amorphous arsenic-tellurium-sulfur (18 at.% As, 17 at.% Te and 65 at.% S) / ML-r²SCAN+D3 (remark: a learned potential made the glass) / estimated gap without tail states 1.6 eV
Li2CrRh2S6 (space group #12) / ML-HSE06 / estimated band gap 0.0 eV
TiRu(100) [Pm-3m] deposited on Bi2Se3(0001) [R-3m] / ML-r²SCAN+rVV10 (remark: this method failed a lab check) / work of separation 2.7 J/m²
body-centered cubic vanadium, silicon dissolved at low concentration / ML-r²SCAN / heat of solution from its element -1.6 eV
HfO(CO3) (space group #189) / ML-r²SCAN+rVV10 / shear modulus 61 GPa
ScIn2S4 (space group #12) / ML-r²SCAN / electronic permittivity by r2SCAN 6.9
Ba9In3Ga9Ge12B2 (space group #63) / ML-r²SCAN / plasma frequency 1.7 eV
Y2In3Co4O3 (space group #63) / ML-HSE06 / estimated band gap 0.0 eV
Yb2SbPPdRh (space group P1) / ML-r²SCAN / estimated band gap 0.0 eV
MgCdP2S6 (110) (space group #5) / ML-r²SCAN+rVV10 / ionization energy 6.3 eV
Fe(110) on AlPO4(10−12) (berlinite structure) / ML-r²SCAN+rVV10 with HSE06 band edges / electron barrier 2.9 eV
Y2Ba2SiO7 (space group #113) / ML-r²SCAN (remark: without LO-TO splitting) / highest zone-center phonon frequency 912 cm-1